| crystal | space group | functional | incompressibility [GPa] |
|---|---|---|---|
| Rh<sub>2</sub>PtSn | No. 59 | ML-DFT-r2SCAN | 220 |
| K5TeSe2 | Pmm2 | ML-r2SCAN+rVV10 | 18 |